Predictions of a model fitted to DFT for real and hypothetical materials:

We ran ML-DFT (r2SCAN) on Ga4Sb3N (P-43m) and found that its K_0 is 65 GPa.
We ran ML-DFT (r2SCAN) on Au2Ag3Zr (R32) and found that its K_0 is 128 GPa.
When U5Re3C8 (P4/mbm) is calculated with ML-DFT (r2SCAN), the K_0 is 226 GPa.
When PtEr (Pnma) is calculated with ML-DFT (r2SCAN), the K_0 is 119 GPa.
When Be2Rh7Th3 (R-3m) is calculated with ML-DFT (r2SCAN), the K_0 is 170 GPa.
When In5TiY4 (P4/mmm) is calculated with ML-DFT (r2SCAN), the K_0 is 66 GPa.
When Zr3Zn6Rh6W3Au4 (Cmmm) is calculated with ML-DFT (r2SCAN), the K_0 is 181 GPa.
We ran ML-DFT (r2SCAN) on Zr2RuOs (Cm) and found that its K_0 is 200 GPa.
We ran ML-DFT (r2SCAN) on Nb2LaK2O7Cl (P4/mmm) and found that its K_0 is 72 GPa.
We ran ML-DFT (r2SCAN) on Al2Ni3 (R-3m) and found that its K_0 is 176 GPa.
We ran ML-DFT (r2SCAN) on Ru5Hf4Y (P4/mmm) and found that its K_0 is 185 GPa.
We ran ML-r2SCAN+rVV10 on In4Ba7O13 (C2/c) and found that its K_0 is 79 GPa.
When Fe2Y3Si2P (Cmcm) is calculated with ML-DFT (r2SCAN), the K_0 is 92 GPa.
We ran ML-r2SCAN+rVV10 on MoLi4O5 (C2/c) and found that its K_0 is 90 GPa.
We ran ML-r2SCAN+U on Mg4Ca3AgHSi8O23 (P1) and found that its K_0 is 109 GPa.
When Pt13Sn3 (Pm-3m) is calculated with ML-DFT (r2SCAN), the K_0 is 232 GPa.